Learned estimates of DFT results for possibly hypothetical materials

When the (11-21) surface of TiFeB (P-62m) is calculated with ML-r²SCAN, the r²SCAN adsorption energy of H is -1.23 eV.

When the (010) surface of BiCo2Se3 (Pc) is calculated with ML-RPBE, the adsorption energy of CH3 calculated with the RPBE functional is 0.97 eV.

When a (100)-oriented cubic BiMnTe surface (P213) is calculated with an ML model of the study of adsorption in HSE06 (starting from r2SCAN's structures), the ΔE_ads(HCOO) at the HSE06 level is -1.03 eV.

We ran ML-r²SCAN on a (100)-oriented tetragonal Mn3Pt4Cu surface (P4/mmm) and found that its r²SCAN adsorption energy of N is 0.06 eV.